Approximate values from a learned model.

[ML-r2SCAN] tetragonal MoMnFeC2 (I-4m2): 650 nm reflectance = 55 %
[ML-r2SCAN] Ti2Ir5Ga (P4/mmm): hyperbolic spectral bandwidth Δ(ħω) = 0.00 eV
[ML-r2SCAN] Y2Al2Tl3P3S6 (Pmm2): infrared intensity sum = 7961 km/mol
[ML-r2SCAN] cubic NaCaF3 (Pm-3m): phonon zero-point energy EZP = 40 meV per atom
[ML-r2SCAN] monoclinic Ca4AuIn (C2/c): 633 nm reflectance = 67 %
[ML-r2SCAN] monoclinic V3Se4 (C2/m): Debye temperature θD from the average phonon frequency = 347 K
[ML-r2SCAN] rhombohedral Ca5Pt9 (R-3m): dip reflectance = 50 %
[ML-r²SCAN+rVV10] monoclinic ordered Sc2Te2.5S0.5 (C2/m): ρλ product along the least favorable axis = 172 ×10⁻¹⁶ Ω m²